Estimates from a network trained on simulations for known or invented materials (not calculations).

[ML-HSE06 with spin–orbit coupling] In0.4375Ga0.5625As0.9375Sb0.0625/InxGa1−xAs (x = 0.125) heterojunction grown on GaSb(110) (remark: this method failed a lab check): electron barrier from In0.4375Ga0.5625As0.9375Sb0.0625 into In0.125Ga0.875As = -0.02 eV
[ML-HSE06 with spin–orbit coupling] GaP/Hg0.375Zn0.625S0.6875Se0.3125 heterojunction grown on CdS0.75Te0.25(001) (remark: this method failed a lab check): electron barrier from GaP into Hg0.375Zn0.625S0.6875Se0.3125 = -0.36 eV
[ML-HSE06 with spin–orbit coupling] ZnS1−xTex (x = 0.125)/GaAs1−xSbx (x = 0.0625) heterojunction grown on In0.1875Ga0.8125P(001) (remark: this method failed a lab check): electron barrier from ZnS0.875Te0.125 into GaAs0.9375Sb0.0625 = -0.13 eV
[ML-HSE06 with spin–orbit coupling] InxGa1−xAs (x = 0.875)/InxGa1−xSb (x = 0.0625) heterojunction grown on In0.375Al0.625As(001) (remark: this method failed a lab check): electron barrier from In0.875Ga0.125As into In0.0625Ga0.9375Sb = 0.92 eV
[ML-HSE06 with spin–orbit coupling] ZnxCd1−xSe (x = 0.0625)/InxGa1−xP (x = 0.3125) heterojunction grown on Zn0.625Cd0.375Se(001) (remark: this method failed a lab check): electron barrier from Zn0.0625Cd0.9375Se into In0.3125Ga0.6875P = 0.66 eV
[ML-HSE06 with spin–orbit coupling] AlN/In0.125Al0.5625Ga0.3125N heterojunction grown on Al0.6875Ga0.3125N(0001) (remark: this method failed a lab check): electron barrier from AlN into In0.125Al0.5625Ga0.3125N = -1.23 eV
[ML-HSE06 with spin–orbit coupling] Al0.125Ga0.875As0.625Sb0.375/In0.0625Al0.625Ga0.3125Sb heterojunction grown on InP(001) (remark: this method failed a lab check): electron barrier from Al0.125Ga0.875As0.625Sb0.375 into In0.0625Al0.625Ga0.3125Sb = 0.38 eV
[ML-HSE06 with spin–orbit coupling] InxAl1−xP (x = 0.25)/Al0.25Ga0.75As0.5Sb0.5 heterojunction grown on InP(110) (remark: this method failed a lab check): electron barrier from In0.25Al0.75P into Al0.25Ga0.75As0.5Sb0.5 = 0.26 eV
[ML-HSE06 with spin–orbit coupling] In0.1875Al0.1875Ga0.625As0.5Sb0.5/In0.5Al0.5As0.75Sb0.25 heterojunction grown on In0.0625Ga0.9375Sb(001) (remark: this method failed a lab check): electron barrier from In0.1875Al0.1875Ga0.625As0.5Sb0.5 into In0.5Al0.5As0.75Sb0.25 = 0.08 eV
[ML-HSE06 with spin–orbit coupling] InAs1−xPx (x = 0.375)/InxAl1−xAs (x = 0.4375) heterojunction grown on InP(001) (remark: this method failed a lab check): electron barrier from InAs0.625P0.375 into In0.4375Al0.5625As = 0.61 eV
[ML-HSE06 with spin–orbit coupling] InxGa1−xAs (x = 0.125)/In0.875Ga0.125As0.125P0.875 heterojunction grown on GaAs(001) (remark: this method failed a lab check): electron barrier from In0.125Ga0.875As into In0.875Ga0.125As0.125P0.875 = -0.03 eV
[ML-HSE06 with spin–orbit coupling] GaP1−xSbx (x = 0.625)/InxGa1−xAs (x = 0.0625) heterojunction grown on GaAs0.875Sb0.125(001) (remark: this method failed a lab check): electron barrier from GaP0.375Sb0.625 into In0.0625Ga0.9375As = -0.47 eV
[ML-HSE06 with spin–orbit coupling] AlAs/AlxGa1−xAs (x = 0.125) heterojunction grown on AlAs(001) (remark: this method failed a lab check): electron barrier from AlAs into Al0.125Ga0.875As = -0.04 eV
[ML-HSE06 with spin–orbit coupling] GaAs/In0.6875Ga0.3125As0.5625P0.4375 on GaAs(110) (remark: this method failed a lab check): electron barrier from GaAs into In0.6875Ga0.3125As0.5625P0.4375 = -0.22 eV
[ML-HSE06 with spin–orbit coupling] InxAl1−xP (x = 0.75)/In0.9375Al0.0625As0.25P0.75 heterojunction grown on GaAs0.375Sb0.625(110) (remark: this method failed a lab check): electron barrier from In0.75Al0.25P into In0.9375Al0.0625As0.25P0.75 = -0.22 eV
[ML-HSE06 with spin–orbit coupling] Ge/Si0.9375Sn0.0625 on Si0.84375Ge0.15625(110) (remark: this method failed a lab check): electron barrier from Ge into Si0.9375Sn0.0625 = -0.25 eV